Estimated by a model fitted to DFT

With ML-HSE06, we obtain for iodine substituting for antimony next to an antimony vacancy in zinc-blende GaSb a pair binding energy (I_Sb(+2) + v_Sb(-1) → I_Sb–v_Sb(+1)) of 0.89 eV.

Calculations on the Cu_Ga-Ge_Ga pair in ZB GaAs with estimated HSE06 yield a complex binding energy for total charge -1 of 0.58 eV.

With surrogate HSE06, we obtain for Ga on P's site next to Mo on In's site in ZB InP a binding energy (positive if they attract) (between neutral defects) of 1.85 eV.

Calculations on S substituting for O paired with Mo at a site normally held by Hf at nearest-neighbour distance in monoclinic HfO2 with estimated HSE06 yield a binding energy at E_F = the host's own trapped hole's level of -2.97 eV.